Machine-learning estimates, not calculations

Hf3Te2(001) (I4/mmm) covered by Co2FeAl(110) (Fm-3m) was studied in ML-predicted r2SCAN+rVV10, where its work of separation W_sep equals 0.86 J/m^2.
ZrPtGe(101) (Pnma) covered by Y2C(0001) (R-3m) was studied in ML-predicted r2SCAN+rVV10, where its work of separation W_sep equals 2.96 J/m^2.
CuSbS2(001) (Pnma) covered by NbAu2(10-10) (P6/mmm) was studied in ML-predicted r2SCAN+rVV10 (remark: this method failed a lab check: work of separation), where its work of separation W_sep equals 2.87 J/m^2.
Within ML-predicted r2SCAN+rVV10, P4/mmm BaNb4O6(001) on C2/m TiO(201) is found to have a work of separation W_sep of 1.97 J/m^2.
Within ML-predicted r2SCAN+rVV10, P-31c Ti6O(0001) on R-3m SmSI(0001) (remark: this method failed a lab check: work of separation) is found to have a work of separation W_sep of 1.03 J/m^2.
Within ML-predicted r2SCAN+rVV10, Fm-3m TiN(100) on Fm-3m TaC(100) is found to have a work of separation W_sep of 1.3 J/m^2.
Within ML-predicted r2SCAN+rVV10, Ba3SiO5(001) (I4/mcm) covered by TbN(100) (Fm-3m) is found to have a work of separation W_sep of 0.75 J/m^2.
GaN(100) (F-43m) covered by HfRu(110) (Pm-3m) was studied in ML-predicted r2SCAN+rVV10 (remark: this method failed a lab check: work of separation), where its work of separation W_sep equals 4.9 J/m^2.
Al(111) deposited on WSi-ended W5Si3-type W5Si3(110) was studied in ML-predicted r2SCAN+rVV10 (remark: this method has passed no lab check, and failed one on pairs that react), where its work of separation W_sep equals 3.6 J/m^2.
Within ML-predicted r2SCAN+rVV10, OsP2(101) (Pnnm) covered by LaSF(001) (P4/nmm) is found to have a work of separation W_sep of 1.28 J/m^2.
Within ML-predicted r2SCAN+rVV10, SiC(110) (F-43m) covered by RuAl(110) (Pm-3m) (remark: this method failed a lab check: work of separation) is found to have a work of separation W_sep of 4.26 J/m^2.
NbAs(103) (I4_1md) covered by TiAlN2(001) (P4/mmm) [rock salt (100)] was studied in ML-predicted r2SCAN+rVV10, where its work of separation W_sep equals 2.14 J/m^2.
Within ML-predicted r2SCAN+rVV10, BP(111)A (F-43m) covered by Hf(0001) (P6_3/mmc) (remark: this method failed a lab check: work of separation) is found to have a work of separation W_sep of 5.08 J/m^2.
Within ML-predicted r2SCAN+rVV10, Pm-3m FeCo(110) on R-3m Ti5Al2C3(0001) is found to have a work of separation W_sep of 4.94 J/m^2.
Within ML-predicted r2SCAN+rVV10, Na2Te(111) (Fm-3m) covered by Pb(100) (Fm-3m) (remark: this method failed a lab check: work of separation) is found to have a work of separation W_sep of 0.32 J/m^2.
TaB(111) (Cmcm) covered by NbB(010) (Cmcm) was studied in ML-predicted r2SCAN+rVV10, where its work of separation W_sep equals 5.45 J/m^2.
Within ML-predicted r2SCAN+rVV10, Ti5Se4(100) (I4/m) covered by Ta2Se(001) (P4/nmm) is found to have a work of separation W_sep of 0.45 J/m^2.
Within ML-predicted r2SCAN+rVV10, ScB2(10-11) (P6/mmm) covered by Cd(10-10) (P6_3/mmc) is found to have a work of separation W_sep of 1.83 J/m^2.
Within ML-predicted r2SCAN+rVV10, Si2N2O(110) (Cmc2_1) covered by TeO2(100) (P4_12_12) is found to have a work of separation W_sep of 1.26 J/m^2.
HfSi2(010) (Cmcm) covered by PdHg(101) (P4/mmm) was studied in ML-predicted r2SCAN+rVV10, where its work of separation W_sep equals 2.73 J/m^2.
CaO2(001) (I4/mmm) covered by ZnCO3(10-14) (R-3c) was studied in ML-predicted r2SCAN+rVV10, where its work of separation W_sep equals 0.41 J/m^2.
PaIr3(100) (Pm-3m) covered by Ni2In3(01-11) (P-3m1) was studied in ML-predicted r2SCAN+rVV10, where its work of separation W_sep equals 3.22 J/m^2.
Within ML-predicted r2SCAN+rVV10, ZrS2(0001) (P-3m1) covered by GeTe(111) (Fm-3m) is found to have a work of separation W_sep of 0.31 J/m^2.
MgH2(100) (P4_2/mnm) covered by ErAs(100) (Fm-3m) was studied in ML-predicted r2SCAN+rVV10 (remark: this method failed a lab check: work of separation), where its work of separation W_sep equals 0.63 J/m^2.
Ni2Si(001) (Pnma) covered by MoP(10-10) (P-6m2) was studied in ML-predicted r2SCAN+rVV10, where its work of separation W_sep equals 2.87 J/m^2.
Within ML-predicted r2SCAN+rVV10, Na2PtO2(011) (Immm) covered by CoSn2(110) (I4/mcm) (remark: this method failed a lab check: work of separation) is found to have a work of separation W_sep of 0.72 J/m^2.
Within ML-predicted r2SCAN+rVV10, BaAgP(11-20) (P6_3/mmc) covered by SnTe(111) (Fm-3m) is found to have a work of separation W_sep of 1.02 J/m^2.
MgCN2(01-12) (R-3m) covered by Nb3Si2(100) (P4/mbm) was studied in ML-predicted r2SCAN+rVV10 (remark: this method failed a lab check: work of separation), where its work of separation W_sep equals 1.28 J/m^2.
Within ML-predicted r2SCAN+rVV10, InAs(110) (F-43m) covered by Ta5Si3(110) (I4/mcm) (remark: this method failed a lab check: work of separation) is found to have a work of separation W_sep of 2.39 J/m^2.
PtTe2(0001) (P-3m1) covered by Cu3Ge(001) (Pmmn) was studied in ML-predicted r2SCAN+rVV10, where its work of separation W_sep equals 1.05 J/m^2.
Cu2ZnSnS4(100) (I-4) covered by TiP2S6(100) (Fdd2) was studied in ML-predicted r2SCAN+rVV10, where its work of separation W_sep equals 0.62 J/m^2.
Within ML-predicted r2SCAN+rVV10, Ce(111) deposited on Si-ended A15-type Mo3Si(110) (remark: this method has passed no lab check, and failed one on pairs that react) is found to have a work of separation W_sep of 3.26 J/m^2.